A fitted model's guesses for materials that may not exist (not first-principles results):

[ML-r2SCAN+rVV10] MgBi₃B₃Pb₂S₁₂ in P-31c (remark: without LO-TO splitting): highest-frequency Γ mode without LO–TO splitting = 831 cm^-1
[ML-DFT (r2SCAN)] ZnCdK₂F₆ in P4/mmm: predicted band gap = 3.81 eV
[ML-r2SCAN+rVV10] H20NClO11 in Pc: valence-band hole effective mass = 28.0 m_e
[ML-DFT (r2SCAN)] amorphous Sn56In23Cr21 oxide (remark: a learned potential made the glass): zero-frequency dielectric constant = 15.1
[ML-DFT (r2SCAN)] amorphous SiBCH (atomic ratio Si:B:C:H = 38:28:16:18, mass density 2.463 g cm⁻³) (remark: a learned potential made the glass): zero-frequency dielectric constant = 16.4
[ML-r2SCAN with hybrid band edges] Ge₀.₆Ca₀.₄O₁.₁₆N₀.₂₉ on top of gallium nitride (remark: a learned potential made the glass; this method failed a lab check): electron tunneling barrier = 1.03 eV
[ML-r2SCAN+rVV10] amorphous Hf₀.₅₈Na₀.₃Ta₀.₁₂Ox (remark: a learned potential made the glass): tensile modulus = 104 GPa
[ML-r2SCAN+rVV10] LaRb₃S₃(001) slab in P2₁/m: VBM depth below vacuum = 2.93 eV